Machine-learning estimates, not calculations

ML-HSE06 run on monoclinic ZrO2, one La atom in place of a host Zr atom paired with a vacancy on the Zr sublattice at nearest-neighbour distance finished: complex binding energy, La_Zr(-1) + v_Zr(0) → La_Zr–v_Zr(-1) = 0.88 eV
ML-predicted HSE06 run on periclase (MgO), S_O-Na_i pair finished: binding energy (positive if they attract) (Fermi level at the conduction band's bottom) = 0.13 eV
ML-estimated HSE06 run on 4H-SiC, Br on Si's site next to F on C's site finished: binding energy of the pair in charge state -1 = 3.11 eV
ML-estimated HSE06 hybrid DFT run on monoclinic HfO2 in P21/c, interstitial Na next to interstitial vanadium (V, which isn't a vacancy) finished: pair binding energy (energy released on pairing) for Naᵢ• + vanadiumᵢ• → (Naᵢ–vanadiumᵢ)•• = -0.05 eV
surrogate HSE06 run on In0.5Ga0.5As, with In and Ga in alternate (001) planes (the real alloy is mostly random), complex of a missing As atom and interstitial Cu finished: binding energy with pair and constituents neutral = 0.5 eV
ML-HSE06 run on rhombohedral LaAlO3, Fe on the La sublattice paired with the F interstitial at nearest-neighbour distance finished: binding energy of the pair in charge state -2 = 0.36 eV
ML-predicted HSE06 run on bixbyite In2O3, S_O-Si_In complex finished: binding energy of the pair in charge state +1 = 0.58 eV
surrogate HSE06 run on BN in F-43m, scandium replacing a boron atom next to yttrium on the boron site finished: pair binding energy for a Fermi level at the valence band's top = 0.76 eV